A fitted model's guesses for known or invented materials (not simulated directly)

Ga3Sc on amorphous Al2O3; ML-r2SCAN (remark: a learned potential made the glass; this method failed a lab check); effective work function 3.8 eV
Nb3In on amorphous Al2O3; ML-r2SCAN (remark: a learned potential made the glass; this method failed a lab check); effective work function 4.0 eV
Sc3Ti–amorphous ZrO2 interface; ML-r2SCAN (remark: a learned potential made the glass; this method failed a lab check); effective work function 3.6 eV
largely disordered HfPb on amorphous Al2O3 with 4.5 O/nm² between them; ML-r2SCAN (remark: a learned potential made the glass; this method failed a lab check); effective work function 3.9 eV
SnNb–amorphous Al2O3 interface; ML-r2SCAN (remark: a learned potential made the glass; this method failed a lab check); effective work function 4.5 eV
AuCo on amorphous SiO2; ML-r2SCAN (remark: a learned potential made the glass; this method failed a lab check); effective work function 4.6 eV
Cd3W–amorphous Al2O3 interface, interfacial oxygen 7 nm⁻²; ML-r2SCAN (remark: a learned potential made the glass; this method failed a lab check); effective work function 5.0 eV
Lu3W–amorphous ZrO2 interface; ML-r2SCAN (remark: a learned potential made the glass; this method failed a lab check); effective work function 3.6 eV
Hf3Cu–amorphous ZrO2 interface; ML-r2SCAN (remark: a learned potential made the glass; this method failed a lab check); effective work function 3.7 eV
crystalline Mo3Ti on amorphous Al2O3 with 7 O/nm² between them; ML-r2SCAN (remark: a learned potential made the glass; this method failed a lab check); effective work function 4.7 eV
crystalline ScZrN2–amorphous Al2O3 interface, interfacial oxygen 4.5 nm⁻²; ML-r2SCAN (remark: a learned potential made the glass; this method failed a lab check); effective work function 4.8 eV
AgPt–amorphous HfSiO4 interface; ML-r2SCAN (remark: a learned potential made the glass; this method failed a lab check); effective work function 4.5 eV
largely disordered Hf3Cu–amorphous ZrO2 interface; ML-r2SCAN (remark: a learned potential made the glass; this method failed a lab check); effective work function 3.6 eV
IrPt on amorphous Al2O3 with 4.5 O/nm² between them; ML-r2SCAN (remark: a learned potential made the glass; this method failed a lab check); effective work function 6.1 eV
largely disordered CaPd–amorphous SiO2 interface; ML-r2SCAN (remark: a learned potential made the glass; this method failed a lab check); effective work function 3.0 eV
crystalline MoTi–amorphous Al2O3 interface, interfacial oxygen 4.5 nm⁻²; ML-r2SCAN (remark: a learned potential made the glass; this method failed a lab check); effective work function 4.1 eV
V3Sn–amorphous Al2O3 interface; ML-r2SCAN (remark: a learned potential made the glass; this method failed a lab check); effective work function 4.2 eV
IrAl–amorphous Al2O3 interface; ML-r2SCAN (remark: a learned potential made the glass; this method failed a lab check); effective work function 4.2 eV
crystalline AuMo–amorphous ZrO2 interface, interfacial oxygen 2 nm⁻²; ML-r2SCAN (remark: a learned potential made the glass; this method failed a lab check); effective work function 4.6 eV
crystalline Nb3ZrN4–amorphous SiO2 interface; ML-r2SCAN (remark: a learned potential made the glass; this method failed a lab check); effective work function 4.1 eV
crystalline V3ZrN4–amorphous ZrO2 interface; ML-r2SCAN (remark: a learned potential made the glass; this method failed a lab check); effective work function 3.7 eV
crystalline TaZrN2–amorphous ZrO2 interface; ML-r2SCAN (remark: a learned potential made the glass; this method failed a lab check); effective work function 4.1 eV
crystalline W3TiC4 on amorphous ZrO2 with 7 O/nm² between them; ML-r2SCAN (remark: a learned potential made the glass; this method failed a lab check); effective work function 4.1 eV
crystalline Hf3Ni–amorphous ZrO2 interface; ML-r2SCAN (remark: a learned potential made the glass; this method failed a lab check); effective work function 3.6 eV
crystalline Ru3Y–amorphous HfO2 interface; ML-r2SCAN (remark: a learned potential made the glass; this method failed a lab check); effective work function 3.9 eV
largely disordered BeMo on amorphous HfO2; ML-r2SCAN (remark: a learned potential made the glass; this method failed a lab check); effective work function 3.9 eV
largely disordered Re3Ba–amorphous ZrO2 interface; ML-r2SCAN (remark: a learned potential made the glass; this method failed a lab check); effective work function 3.5 eV
AuBa–amorphous SiO2 interface; ML-r2SCAN (remark: a learned potential made the glass; this method failed a lab check); effective work function 2.9 eV
crystalline TiN–amorphous HfO2 interface; ML-r2SCAN (remark: a learned potential made the glass; this method failed a lab check); effective work function 3.7 eV
Cr3Bi–amorphous HfO2 interface; ML-r2SCAN (remark: a learned potential made the glass; this method failed a lab check); effective work function 4.1 eV
Ba3Ga–amorphous ZrO2 interface; ML-r2SCAN (remark: a learned potential made the glass; this method failed a lab check); effective work function 3.5 eV
PtSi–amorphous ZrO2 interface; ML-r2SCAN (remark: a learned potential made the glass; this method failed a lab check); effective work function 4.2 eV